Approximate values from a learned model for real and hypothetical materials (not simulated directly)

formula & space group & system & method & remark & result \\
\hline
Pd2Sb2As & P2_1/m, #11 & - & ML-r²SCAN+rVV10 & - & Drude plasma frequency 4.3 eV \\
Cu4Se3S & P-43m, #215 & - & ML-r2SCAN meta-GGA & - & αV/3 at 300 K 10 ppm/°C \\
CdZnO2 & Pmn2_1, #31 & - & ML-r²SCAN+rVV10 & without LO-TO splitting & maximum zone-center phonon frequency (no LO-TO splitting) 536 cm^-1 \\
Ca2MnLuO6 & P21/m & Ca migration by the vacancy mechanism, charge: 2, path: the easiest & ML-r²SCAN+U on a learned potential's paths & - & diffusion barrier 1.9 eV \\
Nb2Ir4InZn & P4/mmm, #123 & - & ML-r2SCAN meta-GGA & - & modulus of rigidity 88 GPa \\
amorphous Nd1O0.91N0.39 on GaN & - & - & ML-r²SCAN with hybrid band edges & a learned potential made the glass; this method failed a lab check; 4f levels left out & electron injection barrier 0.5 eV \\
AsAlTeS & P3m1, #156 & - & ML-r²SCAN+rVV10 & without LO-TO splitting & maximum zone-center phonon frequency (no LO-TO splitting) 448 cm^-1 \\
Cd4TeSeS2 & I-42m, #121 & nitrogen-on-tellurium substitution & ML-r²SCAN+rVV10 with HSE06 band edges & further charges may be stable & acceptor level (0/-) above Ev 0.1 eV \\